ML estimates (not first-principles results).

Formula	Functional	Remark	Mass density [g/cm³]
amorphous Fe58B35Sn7	ML-DFT (r2SCAN)	a learned potential made the glass	7.11
amorphous Ca55La30Zr15	ML-DFT (r2SCAN)	a learned potential made the glass	3.29
non-crystalline Si23.8Sr13.1Ca4.1O47.2N11.8	ML-r²SCAN+rVV10	a learned potential made the glass	3.38
non-crystalline Zr12.3Hf10.7Si10.3O66.7	ML-r²SCAN+rVV10	a learned potential made the glass	5.68
amorphous As34Zn29Al24Hf13 oxide	ML-r²SCAN+rVV10	a learned potential made the glass	5.20
non-crystalline Si35.2Al2.2O40N22.5	ML-r²SCAN+rVV10	a learned potential made the glass	2.62
non-crystalline germanium-selenium-sulfur (8 at.% Ge, 18 at.% Se and 74 at.% S)	ML-r²SCAN+rVV10	a learned potential made the glass	2.57
amorphous manganese-nickel-phosphorus (58 at.% Mn, 29 at.% Ni and 13 at.% P)	ML-DFT (r2SCAN)	a learned potential made the glass	6.65
non-crystalline arsenic-antimony-selenium-sulfur (12 at.% As, 28 at.% Sb, 51 at.% Se and 9 at.% S)	ML-r²SCAN+rVV10	a learned potential made the glass	4.86
amorphous Se49As14Ga37	ML-r²SCAN+rVV10	a learned potential made the glass	4.79
non-crystalline Si28.8Ti3.7Al1O66.5	ML-r²SCAN+rVV10	a learned potential made the glass	2.30
non-crystalline Si23.8Al11W3O40.4N21.8	ML-r²SCAN+rVV10	a learned potential made the glass	3.31
non-crystalline cobalt-iron-hafnium-tellurium (61 at.% Co, 25 at.% Fe, 6 at.% Hf and 8 at.% Te)	ML-DFT (r2SCAN)	a learned potential made the glass	9.03
amorphous zirconium-aluminum-tungsten-silicon (49 at.% Zr, 23 at.% Al, 16 at.% W and 12 at.% Si)	ML-DFT (r2SCAN)	a learned potential made the glass	7.19
amorphous Sc54Al41Mo5 oxide	ML-r²SCAN+rVV10	a learned potential made the glass	3.71
amorphous Y59Co41 oxide	ML-r²SCAN+rVV10	a learned potential made the glass	5.36
amorphous Ge36Sb19Te45	ML-r²SCAN+rVV10	a learned potential made the glass	5.65
non-crystalline In24Ga8.5Te6.2O61.2	ML-r²SCAN+rVV10	a learned potential made the glass	6.32
non-crystalline Si30.2Al6.2O51.5N12.1	ML-r²SCAN+rVV10	a learned potential made the glass	2.50
amorphous Si71Sr20Ni9 oxynitride with 40% N	ML-r²SCAN+rVV10	a learned potential made the glass	3.27
amorphous Al63Ti37 oxide	ML-r²SCAN+rVV10	a learned potential made the glass	3.50
non-crystalline Zr27.9La6.5O65.6	ML-r²SCAN+rVV10	a learned potential made the glass	5.66
amorphous zirconium-copper-phosphorus (35 at.% Zr, 33 at.% Cu and 32 at.% P)	ML-DFT (r2SCAN)	a learned potential made the glass	6.41
non-crystalline aluminum-barium-selenium (27 at.% Al, 22 at.% Ba and 51 at.% Se)	ML-r²SCAN+rVV10	a learned potential made the glass	4.34
non-crystalline gallium-antimony-tellurium-selenium (27 at.% Ga, 18 at.% Sb, 24 at.% Te and 31 at.% Se)	ML-r²SCAN+rVV10	a learned potential made the glass	5.24
non-crystalline Hf19Al11.6Ti4.6O64.7	ML-r²SCAN+rVV10	a learned potential made the glass	7.12
amorphous copper-tantalum-silicon (47 at.% Cu, 36 at.% Ta and 17 at.% Si)	ML-DFT (r2SCAN)	a learned potential made the glass	11.68
amorphous Hf64Nb20La16 oxide	ML-r²SCAN+rVV10	a learned potential made the glass	7.87
amorphous Zr50Ti38Hf12 oxide	ML-r²SCAN+rVV10	a learned potential made the glass	5.46
non-crystalline Zr19.6La13Ta2.5O64.9	ML-r²SCAN+rVV10	a learned potential made the glass	6.00
amorphous indium-titanium-aluminum (45 at.% In, 40 at.% Ti and 15 at.% Al)	ML-r²SCAN+rVV10	a learned potential made the glass	5.99
amorphous Sn78In11Ge11 oxide	ML-r²SCAN+rVV10	a learned potential made the glass	6.40